About these data: all values are estimated by a machine-learned model of the named method and are neither calculated nor measured. Some random noise has been added.

For reference, the ML-estimated r2SCAN+rVV10 work of separation for an overlayer of Cr(110) on NbN(001) (rock salt structure) with N at a dose of 6.9e14 cm^-2 at the buried interface (remark: this method has passed no lab check, and failed one on pairs that react) is about 2.5 J/m2.
Density functional theory with ML-estimated HSE06 puts the pair binding energy for tetragonal SrTiO3 with Zn at an interstitial site sitting right next to Ni at a site normally held by Ti (remark: all defects neutral) at 4.0 eV.
ML-estimated HSE06 predicts the neutral complex binding energy for zircon, ZrSiO4 with Ru on the Zr sublattice sitting right next to Cl at an interstitial site to be 2.62 eV.
Using ML-estimated HSE06, we find that the pair binding energy for a complex of an interstitial Zr atom and interstitial Pd at nearest-neighbour separation in rhombohedral LaAlO3 (remark: all defects neutral) is 1.35 eV.
In this work, the work of separation for a layer of Nb(110) on a substrate of Zr-ended orthorhombic perovskite-type CaZrO3(010) with 11.7 atoms of Mn per square nanometre sandwiched between them (remark: this method failed a lab check: a work of adhesion's change between two substrates) at the ML-estimated r2SCAN+rVV10 level is 1.97 J/m².
This section concerns interstitial Fe attached to the vacancy-dopant cluster Bi3V in Si (Fd-3m), whose capture energy (drop in energy on adding one neutral interstitial to the neutral cluster) in ML-estimated HSE06 is about 1.64 eV.
The predicted segregation energy (final minus initial energy as the dopant leaves the semiconductor interior for the best interface site) for the C_i defect at the interface of Zr3Cu4Si2 on Si(110) (remark: an idealized interface), using ML-estimated r2SCAN, is -2.78 eV.
Within the ML-estimated r2SCAN approximation, the best-site segregation energy (interface minus semiconductor interior) for the Zn_Si substitutional defect at the boundary between Si(110) and a film of Cu (remark: an idealized interface) takes the value about -1.4 eV.
[ML-estimated r2SCAN] The dopant segregation energy (positive if the dopant prefers the semiconductor interior to every interface site) for interstitial Al in the interfacial region of CoSi2/SiGe(110) (remark: an idealized interface) is -2.4 eV.
At the ML-estimated r2SCAN level, the minimum segregation energy (interface minus semiconductor interior, at the most favourable site) for a single Fe interstitial at the Ge(111) face beneath a layer of Ag (remark: an idealized interface) is -1.5 eV.
The pair binding energy for zinc-blende GaSb with one Cu atom in an interstitial position sitting right next to the Si-on-Ga substitution (remark: all defects neutral), according to ML-estimated HSE06, is 0.20 eV.
If ML-estimated r2SCAN is used for the Sb_Si substitutional defect at the boundary between Si3Ge(001) and a film of amorphous HfO2 (remark: an idealized interface; a learned potential made the glass), the resulting segregation energy per dopant atom is about -0.3 eV.
ML-estimated HSE06 | a complex of Cl on the O sublattice and one Fe atom in an interstitial position at nearest-neighbour separation in LaAlO3 | neutral-pair binding energy | 0.6 eV
What does ML-estimated r2SCAN give for the impurity-modified work of separation of an interface holding Cl at a dose of 1.4e15 cm^-2 between Ni(001) and rock salt-type MgO(001) (remark: not checked against measurements)? 0.3 J/m².
For reference, the ML-estimated HSE06 defect binding energy (pair and separate parts all uncharged, positive means bound) for a pair of adjacent defects in MgO comprising the Ga-on-Mg substitution and a single Al atom replacing Mg is about 0.8 eV.
The ML-estimated r2SCAN number for the best-site segregation energy (interface minus semiconductor interior) of Be on the Si sublattice at the interface of ScSi on Si(111) (remark: an idealized interface) is about -2.0 eV.
Question: For monolayer MoTe2 with a single Cl adatom sitting right next to an added vanadium atom on top of the layer (remark: all defects neutral), what is the pairwise binding energy in ML-estimated HSE06? Answer: about 1.0 eV.
Within the ML-estimated r2SCAN+rVV10 approximation, the relaxed separation work for the Cr(110)/rock salt-type MgO(110) junction incorporating B at an areal density of 13.4 nm^-2 (remark: this method failed a lab check: a work of adhesion's change between two substrates) takes the value 2.43 J/m2.
